ML estimates (not first-principles results).

Calculations on Cu2Zr6BCl17 in I4/m with ML-r²SCAN+rVV10 yield an effective electron mass in the c direction of 3.2 mₑ.

With ML-r²SCAN+rVV10, we obtain for Ga$_{8}$ZnSr$_{2}$Sb$_{2}$As$_{8}$ in C2, No. 5 an effective electron mass in the c direction of 0.136 mₑ.

With ML-r²SCAN, we obtain for KVF6 in R-3 an effective electron mass in the c direction of 19.1 mₑ.

With ML-r²SCAN+rVV10, we obtain for TaK$_{2}$CsPo$_{4}$ in P-1, No. 2 an effective electron mass in the c direction of 1.19 mₑ.

With ML-r²SCAN, we obtain for the calcium indium arsenide Ca$_{3}$InAs$_{3}$ in Pnma, No. 62 an effective electron mass in the c direction of 0.86 mₑ.

Calculations on zirconium difluoride in R3m, No. 160 with ML-r²SCAN+rVV10 yield an effective electron mass in the c direction of 2.9 mₑ.

With ML-r²SCAN, we obtain for CoTeO$_{4}$ in Pbcn, No. 60 an effective electron mass in the c direction of 0.41 mₑ.

With ML-r²SCAN+rVV10, we obtain for La$_{2}$O$_{2}$IBr in C2/m, No. 12 an effective electron mass in the c direction of 2.24 mₑ.

With ML-r²SCAN+U, we obtain for the lithium manganese silver fluoride Li$_{2}$Mn$_{2}$AgF$_{11}$ in Cm, No. 8 an effective electron mass in the c direction of 3.0 mₑ.

Calculations on RbNdSeO in R3m with ML-r²SCAN+rVV10 yield an effective electron mass in the c direction of 0.99 mₑ.

With ML-r²SCAN+rVV10, we obtain for CsNaPdBr4 in Pmmm an effective electron mass in the c direction of 1.43 mₑ.

With ML-r²SCAN, we obtain for CaSb$_{2}$PdO$_{6}$ in R3, No. 146 an effective electron mass in the c direction of 2.29 mₑ.

Calculations on Na2HgGeSe2S2 in Fmm2 with ML-r²SCAN+rVV10 yield an effective electron mass in the c direction of 0.273 mₑ.

With ML-r²SCAN+rVV10, we obtain for the actinium holmium chloride AcHoCl$_{6}$ in P2$_{1}$/c, No. 14 an effective electron mass in the c direction of 3.1 mₑ.

With ML-r²SCAN+rVV10, we obtain for SnMgKCsSe$_{4}$ in P2$_{1}$2$_{1}$2$_{1}$, No. 19 an effective electron mass in the c direction of 0.49 mₑ.

With ML-r²SCAN, we obtain for Ce$_{2}$PON in P3m1, No. 156 an effective electron mass in the c direction of 13.8 mₑ.

Calculations on Dy$_{15}$SbO$_{24}$ in R3, No. 146 with ML-r²SCAN yield an effective electron mass in the c direction of 2.11 mₑ.

With ML-r²SCAN, we obtain for Pr$_{3}$SiN$_{3}$Se$_{2}$ in R-3, No. 148 an effective electron mass in the c direction of 1.77 mₑ.

With ML-r²SCAN+U, we obtain for Mg2NiMnO4 in I-42m an effective electron mass in the c direction of 0.82 mₑ.

With ML-r²SCAN+rVV10, we obtain for Sr$_{3}$Ba$_{6}$Ge$_{3}$H$_{2}$I$_{4}$ in P2$_{1}$, No. 4 an effective electron mass in the c direction of 0.86 mₑ.

Calculations on Bi$_{2}$Ca$_{14}$I$_{17}$Br$_{5}$ in P2$_{1}$/m, No. 11 with ML-r²SCAN+rVV10 yield an effective electron mass in the c direction of 0.84 mₑ.

With ML-r²SCAN+rVV10, we obtain for ZnBeY$_{2}$Rb$_{2}$Cl$_{12}$ in C2/c, No. 15 an effective electron mass in the c direction of 3.7 mₑ.

With ML-r²SCAN, we obtain for aluminium niobate in C222$_{1}$, No. 20 an effective electron mass in the c direction of 1.32 mₑ.

Calculations on the rubidium strontium rhodium fluoride RbSrRhF$_{6}$ in I4$_{1}$/a, No. 88 with ML-r²SCAN yield an effective electron mass in the c direction of 10.8 mₑ.